{"compound": "non-crystalline LaSiHfON (22.7 at.% La, 13 at.% Si, 6.3 at.% Hf, 29 at.% O and 29 at.% N)", "method": "ML-r2SCAN+rVV10", "remark": "a learned potential made the glass", "formation energy [eV/atom]": -2.51}